Machine-learning estimates, not calculations

P3121 Te(10-10) on Fm-3m RbF(100) was studied in ML-estimated r2SCAN+rVV10, where its work of separation per unit area equals 0.2 J/m2. Within ML-estimated r2SCAN+rVV10, Fm-3m ErSb(100) on Pm-3m TbMg(100) is found to have a work of separation per unit area of 1.87 J/m2. I-4 Ni3P(101) on P3112 V6C5(0001) was studied in ML-estimated r2SCAN+rVV10, where its work of separation per unit area equals 4.23 J/m2. TmMg(100) (Pm$\bar{3}$m) with a NbIr(101) (P4/mmm) overlayer was studied in ML-estimated r2SCAN+rVV10, where its work of separation per unit area equals 3.4 J/m2. Al(110) (Fm$\bar{3}$m) with an Y$_2$BiO$_2$(101) (I4/mmm) overlayer was studied in ML-estimated r2SCAN+rVV10, where its work of separation per unit area equals 1.26 J/m2. Within ML-estimated r2SCAN+rVV10, Cu$_2$SiSe$_3$(010) (Cc) with a PrH$_2$(110) (Fm$\bar{3}$m) overlayer (remark: this method failed a lab check: work of separation) is found to have a work of separation per unit area of 1.69 J/m2. Within ML-estimated r2SCAN+rVV10, Cr$_5$B$_3$(112) (I4/mcm) with a Hf(10$\bar{1}$0) (P6$_3$/mmc) overlayer is found to have a work of separation per unit area of 4.99 J/m2. Rh$_2$O$_3$(100) (Pbcn) with an YPt$_2$(100) (Fd$\bar{3}$m) overlayer was studied in ML-estimated r2SCAN+rVV10 (remark: this method failed a lab check: work of separation), where its work of separation per unit area equals 3.18 J/m2. Pm-3m PdCu3(100) on Pm-3m TiTc(110) was studied in ML-estimated r2SCAN+rVV10, where its work of separation per unit area equals 3.89 J/m2. PtAl(110) (P2$_1$3) with a ThTe(111) (Pm$\bar{3}$m) overlayer was studied in ML-estimated r2SCAN+rVV10, where its work of separation per unit area equals 3.34 J/m2. RbHoS$_2$(0001) (R$\bar{3}$m) with a CaF$_2$(111) (Fm$\bar{3}$m) overlayer was studied in ML-estimated r2SCAN+rVV10, where its work of separation per unit area equals 0.16 J/m2. Co$_2$AlSi$_2$(0001) (P$\bar{3}$m1) with a Zr$_5$Si$_3$(0001) (P6$_3$/mcm) overlayer was studied in ML-estimated r2SCAN+rVV10, where its work of separation per unit area equals 3.48 J/m2. I4/mcm Ta2B(211) on Fm-3m Ir(111) was studied in ML-estimated r2SCAN+rVV10, where its work of separation per unit area equals 5.95 J/m2. Within ML-estimated r2SCAN+rVV10, Ti$_4$O$_5$(001) (I4/m) with a V$_3$B$_4$(110) (Immm) overlayer is found to have a work of separation per unit area of 2.96 J/m2. Within ML-estimated r2SCAN+rVV10, BaPd(010) (Cmcm) with an YGe(111) (Cmcm) overlayer is found to have a work of separation per unit area of 0.98 J/m2. Within ML-estimated r2SCAN+rVV10, LaBO$_3$(101) (Pnma) with a HfSi(210) (Pnma) overlayer (remark: this method failed a lab check: work of separation) is found to have a work of separation per unit area of 1.22 J/m2. CuPd(110) on top of WSi$_2$(101) was studied in ML-estimated r2SCAN+rVV10 (remark: this method has passed no lab check, and failed one on pairs that react), where its interface separation energy equals 3.88 J/m2. Within ML-estimated r2SCAN+rVV10, Pt(110) (Fm$\bar{3}$m) with an YSb(100) (Fm$\bar{3}$m) overlayer is found to have a work of separation per unit area of 2.99 J/m2. Within ML-estimated r2SCAN+rVV10, Fm-3m KI(100) on R-3m KYS2(0001) is found to have a work of separation per unit area of 0.33 J/m2. Within ML-estimated r2SCAN+rVV10, Pm-3m YbHg(110) on Pm-3m NbIr3(100) is found to have a work of separation per unit area of 3.34 J/m2. KLaTe$_2$(10$\bar{1}$4) (R$\bar{3}$m) with a Pd$_2$B(010) (Pnnm) overlayer was studied in ML-estimated r2SCAN+rVV10 (remark: this method failed a lab check: work of separation), where its work of separation per unit area equals 1.37 J/m2. Within ML-estimated r2SCAN+rVV10, MgSiAs$_2$(101) (I$\bar{4}$2d) with a RhTe(10$\bar{1}$0) (P6$_3$/mmc) overlayer (remark: this method failed a lab check: work of separation) is found to have a work of separation per unit area of 0.93 J/m2. YPd$_3$(111) (Pm$\bar{3}$m) with a Na(110) (Im$\bar{3}$m) overlayer was studied in ML-estimated r2SCAN+rVV10, where its work of separation per unit area equals 1.41 J/m2. Pm-3m Ti3AlN(110) on F-43m AlAs(100) was studied in ML-estimated r2SCAN+rVV10 (remark: this method failed a lab check: work of separation), where its work of separation per unit area equals 3.34 J/m2.